* CeAgAl in Pnma, no. 62: ML-r2SCAN K/μ 2.35
* Mg₂GaGePt₄ in C2/m, no. 12: ML-r2SCAN+rVV10 reflectance dip wavelength 509 nm